Predictions of a model fitted to DFT.

Crystal  Space group  System  Method  Result
Mg4BaO5  R32, no. 155  temperature: 300  ML-r2SCAN meta-GGA  average lattice thermal conductivity κL at 300 K without isotope scattering (Boltzmann transport equation, r2SCAN) 4.2 W m⁻¹ K⁻¹
Cs2CdTe2(101)  Ibam, no. 72  -  ML-r2SCAN+rVV10  surface energy per unit area 0.27 J/m²